largely disordered Zr3Rh on amorphous HfO2 with 2 O/nm² between them by ML-r2SCAN meta-GGA (remark: a learned potential made the glass) → unrelaxed work of separation 3.9 J/m²
crystalline Mo3NbN4–a-Al2O3 interface by ML-r2SCAN meta-GGA (remark: a learned potential made the glass) → unrelaxed work of separation 1.5 J/m²
crystalline MoNbN2–a-HfSiO4 interface by ML-r2SCAN meta-GGA (remark: a learned potential made the glass) → unrelaxed work of separation 1.3 J/m²
crystalline PdNb–a-ZrO2 interface, interfacial oxygen 2 nm⁻² by ML-r2SCAN meta-GGA (remark: a learned potential made the glass) → unrelaxed work of separation 3.5 J/m²
crystalline MoZrC2–a-Al2O3 interface, interfacial oxygen 4.5 nm⁻² by ML-r2SCAN meta-GGA (remark: a learned potential made the glass) → unrelaxed work of separation 2.5 J/m²
Be3Nb–a-ZrO2 interface by ML-r2SCAN meta-GGA (remark: a learned potential made the glass) → unrelaxed work of separation 3.4 J/m²
crystalline OsPt–a-Al2O3 interface, interfacial oxygen 4.5 nm⁻² by ML-r2SCAN meta-GGA (remark: a learned potential made the glass) → unrelaxed work of separation 1.5 J/m²
crystalline NbHfC2–a-ZrO2 interface by ML-r2SCAN meta-GGA (remark: a learned potential made the glass) → unrelaxed work of separation 2.0 J/m²
Nb3Ti–a-HfSiO4 interface by ML-r2SCAN meta-GGA (remark: a learned potential made the glass) → unrelaxed work of separation 2.4 J/m²
CoLu–a-ZrO2 interface by ML-r2SCAN meta-GGA (remark: a learned potential made the glass) → unrelaxed work of separation 3.7 J/m²
BaMo–a-ZrO2 interface by ML-r2SCAN meta-GGA (remark: a learned potential made the glass) → unrelaxed work of separation 2.7 J/m²
Ti3Tl on amorphous ZrO2 by ML-r2SCAN meta-GGA (remark: a learned potential made the glass) → unrelaxed work of separation 3.0 J/m²
crystalline W3Au on amorphous HfO2 by ML-r2SCAN meta-GGA (remark: a learned potential made the glass) → unrelaxed work of separation 2.7 J/m²
Rh3Al on amorphous SiO2 by ML-r2SCAN meta-GGA (remark: a learned potential made the glass) → unrelaxed work of separation 0.7 J/m²
PbSn–a-HfO2 interface, interfacial oxygen 7 nm⁻² by ML-r2SCAN meta-GGA (remark: a learned potential made the glass) → unrelaxed work of separation 2.8 J/m²
MnZr–a-Al2O3 interface, interfacial oxygen 7 nm⁻² by ML-r2SCAN meta-GGA (remark: a learned potential made the glass) → unrelaxed work of separation 2.6 J/m²
crystalline Ir–a-HfSiO4 interface, interfacial oxygen 7 nm⁻² by ML-r2SCAN meta-GGA (remark: a learned potential made the glass) → unrelaxed work of separation 0.8 J/m²
IrPb on amorphous SiO2 by ML-r2SCAN meta-GGA (remark: a learned potential made the glass) → unrelaxed work of separation 0.1 J/m²
largely disordered Be3Ti on amorphous Al2O3 with 7 O/nm² between them by ML-r2SCAN meta-GGA (remark: a learned potential made the glass) → unrelaxed work of separation 2.4 J/m²
crystalline Cr3InN4–a-ZrO2 interface by ML-r2SCAN meta-GGA (remark: a learned potential made the glass) → unrelaxed work of separation 1.9 J/m²
Ru3Tl–a-ZrO2 interface by ML-r2SCAN meta-GGA (remark: a learned potential made the glass) → unrelaxed work of separation 0.6 J/m²
FeSb on amorphous SiO2 by ML-r2SCAN meta-GGA (remark: a learned potential made the glass) → unrelaxed work of separation 0.0 J/m²
crystalline Nb3VC4–a-ZrO2 interface, interfacial oxygen 7 nm⁻² by ML-r2SCAN meta-GGA (remark: a learned potential made the glass) → unrelaxed work of separation 3.0 J/m²
crystalline Ta3NbC4–a-ZrO2 interface by ML-r2SCAN meta-GGA (remark: a learned potential made the glass) → unrelaxed work of separation 2.0 J/m²